| formula | symmetry | theory | phonon-limited resistivity at 300 K [μΩ cm] |
|---|---|---|---|
| PdY | Pm-3m | ML-GGA-PBEsol | 11 |
| Zn4PdNi3 | P4/mmm | ML-r²SCAN | 4.6 |
| IrV5 | P4/mmm | ML-GGA-PBEsol | 11 |
| MgNbZr2B5 | P3m1 | ML-GGA-PBEsol | 14 |
| PdOsLu | P3m1 | ML-r²SCAN | 29 |
| ErBe13 | Fm-3c | ML-PBEsol with spin–orbit coupling | 13 |
| Zr8C3P4 | C2/m | ML-r²SCAN | 40 |
| BaPSn3 | I4mm | ML-PBEsol with spin–orbit coupling | 28 |
| Cs2LaB2 | Fddd | ML-r²SCAN | 61 |
| VTi2ZnN2 | P6_3/mmc | ML-GGA-PBEsol | 77 |
| Zn3Pt2Ti | C2/m | ML-PBEsol with spin–orbit coupling | 42 |
| Sr5Li2Sb3Pt5 | P-6m2 | ML-PBEsol with spin–orbit coupling | 47 |
| PtBaSi | P2_13 | ML-r²SCAN | 34 |
| GaTi2Sb3 | Pnma | ML-r²SCAN | 58 |
| Fe2Pd9Te | P4/mmm | ML-r²SCAN | 37 |
| Ca7As3N2 | Cmmm | ML-r²SCAN | 92 |